Estimated by a model fitted to DFT

crystal; theory; remark; W_sep [J/m^2]
Sc2Te3(001) grown on Bi2Al4O9(100); ML-predicted r²SCAN+rVV10; -; 0.6
CaAg(001) grown on Pt2Si(101); ML-predicted r²SCAN+rVV10; -; 2.36
R3m BaTiO3(11-20) on P21/c LaTaO4(100); ML-predicted r²SCAN+rVV10; -; 1.37
Pnma CaZrO3(010) on Pmc21 InGaN2(100) [wurtzite (11-20)]; ML-predicted r²SCAN+rVV10; -; 2.55
ZrS(001) grown on LaZn(110); ML-predicted r²SCAN+rVV10; -; 1.3
Hf3AlN(021) grown on ScAlCO(10-11); ML-predicted r²SCAN+rVV10; this method failed a lab check: work of separation; 2.85
Co(0001) on a C54-type TiSi2(111) substrate; ML-predicted r²SCAN+rVV10; this method has passed no lab check, and failed one on pairs that react; 3.47
Al(001) on a BaO(110) substrate; ML-predicted r²SCAN+rVV10; this method failed a lab check: a work of adhesion's change between two substrates; 1.45